Estimates for ideal, clean interfaces

At the ML-estimated r2SCAN+rVV10 level, SrZnO₂(001) (Pnma) on top of Ca₃AsN(110) (Pnma) shows an interfacial work of separation of 1.06 J/m2. At the ML-estimated r2SCAN+rVV10 level, C2/m TaSb2(001) on Pm-3m CsAu(110) (remark: this method failed a lab check: work of separation) shows an interfacial work of separation of 1.16 J/m2. At the ML-estimated r2SCAN+rVV10 level, I4/mmm TaNi2(110) on Fm-3m BaF2(111) (remark: this method failed a lab check: work of separation) shows an interfacial work of separation of 1.61 J/m2. At the ML-estimated r2SCAN+rVV10 level, I41md NbAs(103) on F-43m CdTe(110) (remark: this method failed a lab check: work of separation) shows an interfacial work of separation of 0.51 J/m2. At the ML-estimated r2SCAN+rVV10 level, LaSe(100) (Fm-3m) on top of BaZnO₂(01-12) (P3₁21) (remark: this method failed a lab check: work of separation) shows an interfacial work of separation of 1.39 J/m2. According to ML-estimated r2SCAN+rVV10, FeRh(100) (Pm-3m) on top of InSb(100) (F-43m) (remark: this method failed a lab check: work of separation) has an interfacial work of separation of 2.64 J/m2. At the ML-estimated r2SCAN+rVV10 level, V₃Sn(100) (Pm-3n) on top of InSe(0001) (R3m) (remark: this method failed a lab check: work of separation) shows an interfacial work of separation of 1.48 J/m2. At the ML-estimated r2SCAN+rVV10 level, an Ag(111)/NbB(010) stack (remark: this method has passed no lab check, and failed one on pairs that react) shows an interfacial work of separation of 2.85 J/m2. According to ML-estimated r2SCAN+rVV10, NiTe₂(0001) (P-3m1) on top of Hf₅Ge₃(0001) (P6₃/mcm) has an interfacial work of separation of 2.47 J/m2. At the ML-estimated r2SCAN+rVV10 level, ScPd₃(100) (Pm-3m) on top of BaSnO₃(110) (Pm-3m) (remark: this method failed a lab check: work of separation) shows an interfacial work of separation of 2.34 J/m2. According to ML-estimated r2SCAN+rVV10, Pt(100) (Fm-3m) on top of AuZn(111) (Pm-3m) has an interfacial work of separation of 3.73 J/m2. According to ML-estimated r2SCAN+rVV10, LiI(110) (Fm-3m) on top of ScAlO₃(001) (Pnma) has an interfacial work of separation of 0.71 J/m2. According to ML-estimated r2SCAN+rVV10, CdSe(110) (F-43m) on top of Al₂O₃(0001) (R-3c) has an interfacial work of separation of 0.78 J/m2. According to ML-estimated r2SCAN+rVV10, Cu(110) (Fm-3m) on top of Rb₂TeCl₆(110) (Fm-3m) (remark: this method failed a lab check: work of separation) has an interfacial work of separation of 0.42 J/m2. According to ML-estimated r2SCAN+rVV10, AgBr(110) (Fm-3m) on top of CuGaSe₂(110) (I-42d) has an interfacial work of separation of 0.74 J/m2. At the ML-estimated r2SCAN+rVV10 level, I4/mcm TiSb2(110) on I4/mmm KAgO(101) (remark: this method failed a lab check: work of separation) shows an interfacial work of separation of 0.93 J/m2. At the ML-estimated r2SCAN+rVV10 level, P-3m1 BaMg2P2(10-11) on Fd-3m C(111) shows an interfacial work of separation of 1.55 J/m2. According to ML-estimated r2SCAN+rVV10, VN(100) (Fm-3m) on top of LiPd(10-10) (P-6m2) has an interfacial work of separation of 2.12 J/m2. At the ML-estimated r2SCAN+rVV10 level, PdHg(110) (P4/mmm) on top of Au(100) (Fm-3m) shows an interfacial work of separation of 2.23 J/m2. At the ML-estimated r2SCAN+rVV10 level, a CuPd(110)/rutile-type TiO₂(101) stack (remark: this method failed a lab check: a work of adhesion's change between two substrates) shows an interfacial work of separation of 1.13 J/m2. According to ML-estimated r2SCAN+rVV10, P63/mmc Ru(0001) on P63/mcm Y5Si3(0001) has an interfacial work of separation of 3.88 J/m2. At the ML-estimated r2SCAN+rVV10 level, F-43m InP(110) on Pm-3m RbAu(100) shows an interfacial work of separation of 0.95 J/m2. According to ML-estimated r2SCAN+rVV10, TbMg(110) (Pm-3m) on top of Nb₂B₃(010) (Cmcm) has an interfacial work of separation of 2.85 J/m2. At the ML-estimated r2SCAN+rVV10 level, YNi₂(111) (Fd-3m) on top of MnAl(201) (P4/mmm) shows an interfacial work of separation of 3.18 J/m2.